Predictions of a model fitted to DFT for real and hypothetical materials (not first-principles results)

[ML-r2SCAN] TmZr2 [P6/mmm]: phonon-limited resistivity at 300 K = 53 μΩ cm
[ML-r2SCAN] Ti4In4PtRh6 [Fmm2, No. 42]: phonon-limited resistivity at 300 K = 65 μΩ cm